Estimated by a model fitted to DFT

InGaZnO4 in P2/m, Al on Ga's site next to Cd on In's site, an ordered alloy | ML-predicted HSE06 | stabilization energy of the pair in Al_Ga(0) + Cd_In(-1) → Al_Ga–Cd_In(-1): 0.04 eV
wurtzite AlN, nearest-neighbour configuration of the N monovacancy and an interstitial Fe atom | ML-predicted HSE06 | binding energy for E_F pinned at the conduction band's bottom: 2.22 eV
zircon, ZrSiO4, Ga_Zr substitution next to N on the O site | ML-predicted HSE06 | pair binding energy (Ga_Zr(-1) + N_O(+3) → Ga_Zr–N_O(+2)): 2.88 eV
theta-Al2O3, complex of Mg replacing an Al atom and Nb on the Al site | surrogate HSE06 | binding energy for Mg_Al(-1) + Nb_Al(0) → Mg_Al–Nb_Al(-1): 0.14 eV
silicon, nearest-neighbor pair of Ge replacing a Si atom and an As_Si substitution | ML-HSE06 | binding energy of the neutral pair: -0.01 eV
ferroelectric orthorhombic HfO2, nearest-neighbor pair of W at a Hf site and Lu substituting for Hf | ML-estimated HSE06 | complex binding energy, Lu_Hf(-1) + W_Hf(+2) → Lu_Hf–W_Hf(+1): 0.47 eV
Hf0.5Zr0.5O2 in hafnia's polar orthorhombic form, with Hf and Zr in alternate (001) planes, Ti occupying one Zr site and W on the Hf sublattice on neighbouring sites | surrogate HSE06 | energy lowering upon pairing, Ti_Zr(0) + W_Hf(+2) → Ti_Zr–W_Hf(+2): 0.29 eV
sinoite (Si2N2O), O on the N site paired with Ti substituting for Si | ML-estimated HSE06 | defect-pair binding energy for O_N(-1) + Ti_Si(-1) → O_N–Ti_Si(-2): 0.39 eV
anatase TiO2, Co_i-F_i pair | ML-predicted HSE06 | energy gain upon Co_i(+2) + F_i(-1) → Co_i–F_i(+1): 0.31 eV
zinc-blende GaP, single P vacancy and Ti substituting for Ga side by side | estimated HSE06 | binding energy with pair and constituents neutral: 1.26 eV
rutile GeO2, one C atom in place of a host Ge atom directly beside the Al-on-Ge substitution | ML-predicted HSE06 | binding energy of the complex formed via Al_Ge(-1) + C_Ge(0) → Al_Ge–C_Ge(-1): 0.19 eV
alpha-GaN, Hf in place of one Ga atom next to a Cl atom at an interstitial site | estimated HSE06 | binding energy evaluated at mid-gap: -0.13 eV
tetragonal SnO, complex of Te substituting for O and a N atom at an interstitial site | estimated HSE06 | binding energy (positive if they attract) (Te_O(0) + N_i(-1) → Te_O–N_i(-1)): 0.04 eV
zinc-blende GaAs, Ba-on-Ga substitution and a single H interstitial on neighbouring sites | ML-estimated HSE06 | neutral binding energy: 1.96 eV
rhombohedral LaAlO3 in R-3c, one Zn atom in place of a host La atom directly beside P occupying one O site | surrogate HSE06 | charge-conserving binding energy for P_O(+5) + Zn_La(-1) → P_O–Zn_La(+4): 2.94 eV
4H-SiC, complex of Mg on the Si sublattice and Sn occupying one Si site at nearest-neighbour separation | ML-HSE06 | binding energy at E_F = mid-gap: -0.09 eV
β-Ga2O3, Al_Ga-Mo_Ga complex | ML-estimated HSE06 | binding energy of the pair in charge state 0: -0.01 eV
beta-Si3N4 in P63/m, H_i-N_i pair | ML-estimated HSE06 | binding energy for H_i(-1) + N_i(-1) → H_i–N_i(-2): 2.17 eV
monoclinic ZrO2 in P21/c, N occupying one O site with a single In atom replacing Zr as its nearest neighbour | ML-predicted HSE06 | binding energy (positive if they attract) (In_Zr(-1) + N_O(+5) → In_Zr–N_O(+4)): 1.61 eV
CuAu-I ordered InGaAs2, S occupying one As site and the F_As substitutional defect on neighbouring sites, an ordered alloy | estimated HSE06 | fixed-charge binding energy (q = +1): 0.47 eV
zinc-blende InP in F-43m, Mo on In's site next to N on P's site | ML-HSE06 | equilibrium binding energy at mid-gap: 0.36 eV
2H-MoS2 in P63/mmc, F on S's site next to interstitial N | estimated HSE06 | binding energy (positive if they attract) (Fermi level at mid-gap): 1.32 eV
diamond-cubic Ge in Fd-3m, substitutional Te on the Ge site in the first coordination shell of one N atom in an interstitial position | ML-HSE06 | binding energy (positive if they attract) (between neutral defects): 1.29 eV
cubic diamond (C), nearest-neighbour pair of Al at a site normally held by C and Cl substituting for C | estimated HSE06 | binding energy when E_F lies at the valence band's top: 3.19 eV
zinc-blende SiGe in F-43m, nearest-neighbor pair of a nickel interstitial and a calcium atom occupying a germanium site, an ordered alloy | surrogate HSE06 | E_B (neutral): 0.92 eV
alpha-quartz SiO2 in P3221, Hf substituting for Si and one Sc atom in place of a host Si atom side by side | ML-estimated HSE06 | equilibrium binding energy at mid-gap: -0.19 eV
rock-salt MgO, Ti on Mg's site next to Zn on Mg's site | surrogate HSE06 | charge-neutral pair binding energy: 0.14 eV
hafnon (HfSiO4), F_O-K_Hf pair | ML-HSE06 | binding energy of the neutral pair: 6.68 eV
fluorite CeO2, P_O-W_Ce complex | ML-predicted HSE06 | fixed-charge binding energy (q = +8): -0.62 eV
rutile SnO2, Li in place of one Sn atom next to Zn at a Sn site | ML-estimated HSE06 | charge-conserving binding energy for Li_Sn(-1) + Zn_Sn(-1) → Li_Sn–Zn_Sn(-2): 1.02 eV